Approximate values from a learned model for materials that may not exist (not first-principles results).

compound  space group  theory  remark  result
orthorhombic MgZn3O4  Aea2  ML-r2SCAN+rVV10  -  estimated E_gap 1.82 eV
Ti8MnCu3  P4/mmm  ML-r2SCAN  -  resistivity ρ at 300 K 40.7 μΩ cm
rhombohedral LiSnBr3(01-15) surface  R3c  ML-r2SCAN+rVV10  -  surface energy 0.22 J/m²
crystalline NbTiC2 on a zirconia substrate, interfacial oxygen 4.5 nm⁻²  -  ML-r2SCAN  a learned potential made the glass; this method failed a lab check  effective work function 3.66 eV